Mg (10-10)/single-layer PdSe2; ML-r2SCAN+rVV10; unrelaxed work of separation: 2.61 J/m²
TiS2/single-layer MoTe2; ML-r2SCAN+rVV10; unrelaxed work of separation: 0.32 J/m²
In (101)/single-layer ZrSe3; ML-r2SCAN+rVV10; unrelaxed work of separation: 0.85 J/m²
Ag (100)/single-layer α-In2Se3 (tetrahedral In down); ML-r2SCAN+rVV10; unrelaxed work of separation: 0.56 J/m²
HfTe2/single-layer antimonene; ML-r2SCAN+rVV10; unrelaxed work of separation: 0.22 J/m²
monolayer Sb2Te3 on CoSi2(110); ML-r2SCAN+rVV10; unrelaxed work of separation: 1.19 J/m²
PdTe2/single-layer HfSe2; ML-r2SCAN+rVV10; unrelaxed work of separation: 0.26 J/m²
NbSe2/single-layer WS2; ML-r2SCAN+rVV10; unrelaxed work of separation: 0.30 J/m²
Os (0001)/single-layer ZrSe2; ML-r2SCAN+rVV10; unrelaxed work of separation: 1.47 J/m²
Hf (0001)/single-layer SnSe; ML-r2SCAN+rVV10; unrelaxed work of separation: 4.06 J/m²
RhTe2/single-layer PtSe2; ML-r2SCAN+rVV10; unrelaxed work of separation: 0.38 J/m²
graphite/single-layer PdSe2; ML-r2SCAN+rVV10; unrelaxed work of separation: 0.33 J/m²
NbS2/single-layer SnSe2; ML-r2SCAN+rVV10; unrelaxed work of separation: 0.27 J/m²
W (100)/single-layer SnO; ML-r2SCAN+rVV10; unrelaxed work of separation: 2.70 J/m²
ZrC (100)/single-layer InSe; ML-r2SCAN+rVV10; unrelaxed work of separation: 0.48 J/m²
monolayer SnS2 on CoSi2(110); ML-r2SCAN+rVV10; unrelaxed work of separation: 4.08 J/m²
Pt (111)/single-layer ZrNCl; ML-r2SCAN+rVV10; unrelaxed work of separation: 0.40 J/m²
VN (100)/single-layer SnS2; ML-r2SCAN+rVV10; unrelaxed work of separation: 0.86 J/m²
monolayer WSSe (Se side down) on Au(100); ML-r2SCAN+rVV10; unrelaxed work of separation: 0.67 J/m²
NbC (100)/single-layer h-BN; ML-r2SCAN+rVV10; unrelaxed work of separation: 0.41 J/m²
PdBi2/single-layer MoSSe (S side down); ML-r2SCAN+rVV10; unrelaxed work of separation: 0.40 J/m²
Mo (111)/single-layer ZrS3; ML-r2SCAN+rVV10; unrelaxed work of separation: 5.17 J/m²
Ag (110)/single-layer HfS2; ML-r2SCAN+rVV10; unrelaxed work of separation: 0.82 J/m²
monolayer BiOBr on Ga(010); ML-r2SCAN+rVV10; unrelaxed work of separation: 0.23 J/m²